Machine-learning estimates, not calculations

With ML-estimated hybrid DFT (HSE06), we obtain for a N–Se defect pair (N_{O}–Se_{O}) in orthorhombic HfO2 (hafnium dioxide) (Pca2_1) (remark: shallow levels aren't counted) a (+1/-1) defect level above the top of the valence band of 2.58 eV. With ML-predicted hybrid DFT (HSE06), we obtain for a Fe–Fe defect pair (Fe_{Al}–Fe_{Al}) in AlN (aluminum nitride) a complex binding energy for Fe_{Al} (q = 0) + Fe_{Al} (q = 0) -> (Fe_{Al}–Fe_{Al}) (q = 0) (isolated defects minus complex) of 0.2 eV. Calculations on Te migration by the vacancy mechanism in Y2O3 (Ia-3) (bixbyite, on O's site, paired with a vacancy of O, charge 0) with ML-predicted DFT (r2SCAN) yield a migration barrier of 3.01 eV. Calculations on P interstitial migration in hexagonal MoS2 (molybdenum(IV) sulfide) (P6_3/mmc) (bulk 2H, singly negative) with estimated hybrid DFT (HSE06) yield a migration barrier of 0.97 eV.